Machine-learning estimates, not calculations

Task: estimate the ML-estimated r2SCAN+rVV10 result for hexagonal CdSe(0001)A covered by cubic K2S(111).
Answer: W_sep 0.43 J/m²

Q: What does ML-estimated r2SCAN+rVV10 give for hexagonal MoSe2(0001) covered by cubic RbH(110)?
A: The W_sep is 0.29 J/m².

Task: estimate the ML-estimated r2SCAN+rVV10 result for tetragonal TaTe4(100) covered by cubic NiSi2(111).
Answer: W_sep 0.64 J/m²

Task: estimate the ML-estimated r2SCAN+rVV10 result for orthorhombic GdScO3(100) covered by cubic Pd(110) (remark: this method failed a lab check: work of separation).
Answer: W_sep 1.95 J/m²

Q: What does ML-estimated r2SCAN+rVV10 give for Fm-3m Cu(100) on P-6m2 ZrTe(10-11)?
A: The W_sep is 2.48 J/m².

Q: What does ML-estimated r2SCAN+rVV10 give for cubic TaIr3(100) covered by cubic ScRh3(100)?
A: The W_sep is 7.35 J/m².

Task: estimate the ML-estimated r2SCAN+rVV10 result for hexagonal TiSe(10-10) covered by orthorhombic TiSi(110).
Answer: W_sep 1.73 J/m²

Task: estimate the ML-estimated r2SCAN+rVV10 result for cubic LiZn(111) covered by tetragonal Mo3B2(100).
Answer: W_sep 2.88 J/m²